Predictions of a model fitted to DFT for possibly hypothetical materials (not simulated directly)

- Y₂Mn₂GeSi (space group P4mm): ML-DFT-r2SCAN reflectance at a wavelength of 650 nm 49.5 %
- BaRuRhAs₂ (space group I4̄m2): ML-DFT-r2SCAN stiffness matrix element C12 77 GPa
- La₈Cr₃CoGe₉Sb₃ (space group P1̄): ML-DFT-r2SCAN imaginary part of the interband dielectric function at 2 eV 17.6
- LaAg₂GaSn (space group P4/nmm): ML-DFT-r2SCAN mean sound speed 2.18 km/s